Within an ML model of a dielectric-dependent hybrid + spin-orbit coupling, Y0.5Bi0.5ScO3/BaZrO3 on KTa0.25Nb0.75O3(001) (remark: this method failed a lab check) is found to have a CBO (BaZrO₃ relative to Y₀.₅Bi₀.₅ScO₃) of -0.24 eV.

Within an ML model of a dielectric-dependent hybrid + spin-orbit coupling, a PbHfO₃/LaAl₀.₅Lu₀.₅O₃ heterostructure, strained to BaSnO₃ (001) (remark: this method failed a lab check) is found to have a CBO (LaAl₀.₅Lu₀.₅O₃ relative to PbHfO₃) of 2.49 eV.

Within an ML model of a dielectric-dependent hybrid + spin-orbit coupling, a Ba₀.₅Pb₀.₅Sn₀.₅Ti₀.₅O₃/NaSbO₃ heterostructure, strained to SrTiO₃ (001) (remark: this method failed a lab check) is found to have a CBO (NaSbO₃ relative to Ba₀.₅Pb₀.₅Sn₀.₅Ti₀.₅O₃) of -1.90 eV.

a NaTaO₃/Y₀.₅Bi₀.₅GaO₃ heterostructure, strained to PbHfO₃ (001) was studied in an ML model of a dielectric-dependent hybrid + spin-orbit coupling (remark: this method failed a lab check), where its CBO (Y₀.₅Bi₀.₅GaO₃ relative to NaTaO₃) equals 0.74 eV.

a Sr₀.₅Ca₀.₅Zr₀.₅Ti₀.₅O₃/AgTa₀.₂₅Nb₀.₇₅O₃ heterostructure, strained to BiSc₀.₇₅In₀.₂₅O₃ (001) was studied in an ML model of a dielectric-dependent hybrid + spin-orbit coupling (remark: this method failed a lab check), where its CBO (AgTa₀.₂₅Nb₀.₇₅O₃ relative to Sr₀.₅Ca₀.₅Zr₀.₅Ti₀.₅O₃) equals -1.26 eV.

β-Al1.5In0.5O3/β-Ga2O3 on β-Al0.75Ga1.25O3(010) was studied in an ML model of a dielectric-dependent hybrid + spin-orbit coupling (remark: this method failed a lab check), where its CBO (β-Ga₂O₃ relative to β-Al₁.₅In₀.₅O₃) equals -0.78 eV.

a β-Al₁.₅Ga₀.₅O₃/β-Al₀.₂₅In₀.₂₅Ga₁.₅O₃ heterostructure, strained to β-AlGaO₃ (010) was studied in an ML model of a dielectric-dependent hybrid + spin-orbit coupling (remark: this method failed a lab check), where its CBO (β-Al₀.₂₅In₀.₂₅Ga₁.₅O₃ relative to β-Al₁.₅Ga₀.₅O₃) equals -1.62 eV.

a NaTa₀.₂₅Sb₀.₇₅O₃/BaSnO₃ heterostructure, strained to SrZr₀.₅Hf₀.₅O₃ (001) was studied in an ML model of a dielectric-dependent hybrid + spin-orbit coupling (remark: this method failed a lab check), where its CBO (BaSnO₃ relative to NaTa₀.₂₅Sb₀.₇₅O₃) equals -0.15 eV.

β-Al1.5In0.25Ga0.25O3/β-Al1.25In0.25Ga0.5O3 on β-Al0.25Ga1.75O3(010) was studied in an ML model of a dielectric-dependent hybrid + spin-orbit coupling (remark: this method failed a lab check), where its CBO (β-Al₁.₂₅In₀.₂₅Ga₀.₅O₃ relative to β-Al₁.₅In₀.₂₅Ga₀.₂₅O₃) equals -0.23 eV.

a BiInO₃/CaHfO₃ heterostructure, strained to NdScO₃ (001) was studied in an ML model of a dielectric-dependent hybrid + spin-orbit coupling (remark: this method failed a lab check), where its CBO (CaHfO₃ relative to BiInO₃) equals 2.02 eV.

Within an ML model of a dielectric-dependent hybrid + spin-orbit coupling, a NaTaO₃/BaTiO₃ heterostructure, strained to KTaO₃ (001) (remark: this method failed a lab check) is found to have a CBO (BaTiO₃ relative to NaTaO₃) of -0.50 eV.

BaTiO3/LaGaO3 on SrSnO3(001) was studied in an ML model of a dielectric-dependent hybrid + spin-orbit coupling (remark: this method failed a lab check), where its CBO (LaGaO₃ relative to BaTiO₃) equals 1.97 eV.